# Values estimated by a neural network

When La3Rh7Co2 in R-3m, rhombohedral is calculated with ML-r2SCAN, the second-order elastic constant C44 is 34.4 GPa. We ran ML-r2SCAN+U on Co2V3O8 in P6_3mc, hexagonal and found that its energy offset ΔE to the next same-spin valence band is 0.002 eV.